Estimates, from a fitted model

For each compound: ML-estimated Debye characteristic temperature [K]; ML-estimated thermal conductivity [W m⁻¹ K⁻¹]; ML-estimated enthalpy of formation [eV/atom]; ML-estimated volume per atom [Å³/atom]
P6/mmm NaBi2 | 120 22.4 -0.24 30.8
Ti0.94InMo0.06Au | 280 4.80 -0.36 20.1
Ba2Ti2Ru2NF2 | 290 2.72 -1.8 17.61
TlCo2P2 | 260 15.5 -0.35 16.75
Ti5SiC2 | 640 20.6 -0.9 13.25
CaGe3Mn | 290 5.0 -0.39 19.02
F2 | 160 2.33 -0.22 15.15
BaTi2 | 180 4.74 0.11 28.4
P63mc Cs6MnO4 | 140 0.75 -1.4 28.1
Y3Co3Ge5 | 350 10.3 -0.68 17.50
TbIrPd | 240 12.8 -0.77 17.98
MnPtVGa | 310 8.9 -0.46 13.95
In(MnSn)6 | 290 7.0 -0.08 18.59
BaLaCuS3 | 260 1.07 -2.0 24.5
BaRu2Ge2 | 260 6.5 -0.51 21.1
Li2Mg2CuGe2 | 400 20.7 -0.32 16.70
Hf0.388V0.582P2 | 550 7.0 -0.76 14.73
ScLuGa6 | 260 50 -0.54 17.73
Bi2Cu3K6O15W2 | 290 1.51 -1.8 15.46
Pr2Rh3Al5 | 320 15.9 -0.9 18.11
C3Ga | 420 44.1 0.34 13.01
KAl3P2S10 | 270 1.48 -1.0 23.9
Fm-3m Mn0.08Zr0.92N0.935 | 550 26.1 -1.8 12.03
Na2PdO2 | 370 4.22 -1.3 13.22